ML estimates (not first-principles results).

With ML-HSE06 with spin–orbit coupling, we obtain for Si0.9375Sn0.0625/MgS on Ge(110) (remark: this method failed a lab check) a hole barrier from the first layer into the second of 2.40 eV.

Calculations on In0.8125Ga0.1875As/Al0.4375Ga0.5625Sb on In0.75Al0.25As(001) with ML-HSE06 with spin–orbit coupling (remark: this method failed a lab check) yield a hole barrier from the first layer into the second of -0.54 eV.

With ML-HSE06 with spin–orbit coupling, we obtain for the junction between ZnMgTe (Zn fraction 0.8125) and AlPSb (Sb fraction 0.875) (substrate: GaSb(001)) (remark: this method failed a lab check) a hole barrier from the first layer into the second of -0.44 eV.

With ML-HSE06 with spin–orbit coupling, we obtain for the junction between AlGaSb (Al fraction 0.3125) and In0.0625Al0.9375As0.5Sb0.5 (substrate: AlSb(001)) (remark: this method failed a lab check) a hole barrier from the first layer into the second of 0.41 eV.

Calculations on the junction between InGaP (In fraction 0.3125) and AlGaAs (Al fraction 0.125) (substrate: Ge(110)) with ML-HSE06 with spin–orbit coupling (remark: this method failed a lab check) yield a hole barrier from the first layer into the second of -0.37 eV.

With ML-HSE06 with spin–orbit coupling, we obtain for the junction between GaP and InAs0.125P0.5625Sb0.3125 (substrate: InP(110)) (remark: this method failed a lab check) a hole barrier from the first layer into the second of -0.48 eV.

With ML-HSE06 with spin–orbit coupling, we obtain for the junction between InAlSb (In fraction 0.375) and MgSe (substrate: Hg0.625Mg0.375Te(001)) (remark: this method failed a lab check) a hole barrier from the first layer into the second of 1.90 eV.

Calculations on the junction between In0.375Al0.3125Ga0.3125P and AlAs (substrate: InP(001)) with ML-HSE06 with spin–orbit coupling (remark: this method failed a lab check) yield a hole barrier from the first layer into the second of 0.01 eV.

With ML-HSE06 with spin–orbit coupling, we obtain for the junction between AlGaP (Al fraction 0.75) and Al0.8125Ga0.1875As0.125P0.875 (substrate: GaAs(001)) (remark: this method failed a lab check) a hole barrier from the first layer into the second of -0.01 eV.

Calculations on Al0.5Ga0.5Sb/InP on InP(001) with ML-HSE06 with spin–orbit coupling (remark: this method failed a lab check) yield a hole barrier from the first layer into the second of 1.09 eV.

Calculations on the junction between InGaSb (In fraction 0.4375) and In0.5Al0.125Ga0.375P (substrate: InAs(110)) with ML-HSE06 with spin–orbit coupling (remark: this method failed a lab check) yield a hole barrier from the first layer into the second of 0.95 eV.

Calculations on GaAs0.5625Sb0.4375/Hg0.1875Cd0.8125S on GaAs(110) with ML-HSE06 with spin–orbit coupling (remark: this method failed a lab check) yield a hole barrier from the first layer into the second of 1.63 eV.

With ML-HSE06 with spin–orbit coupling, we obtain for In0.1875Al0.625Ga0.1875N/GaN on GaN(10−10) (remark: this method failed a lab check) a hole barrier from the first layer into the second of -0.25 eV.

Calculations on the junction between In0.3125Ga0.6875As0.8125Sb0.1875 and Al0.6875Ga0.3125As0.5P0.0625Sb0.4375 (substrate: InP(001)) with ML-HSE06 with spin–orbit coupling (remark: this method failed a lab check) yield a hole barrier from the first layer into the second of 0.18 eV.

With ML-HSE06 with spin–orbit coupling, we obtain for Zn0.875Cd0.125Se/Zn0.5625Cd0.1875Mg0.25S0.625Se0.375 on Zn0.875Cd0.125Se(001) (remark: this method failed a lab check) a hole barrier from the first layer into the second of 0.51 eV.

With ML-HSE06 with spin–orbit coupling, we obtain for In0.5Al0.5As0.375P0.625/AlAs0.3125P0.5Sb0.1875 on AlAs(001) (remark: this method failed a lab check) a hole barrier from the first layer into the second of -0.12 eV.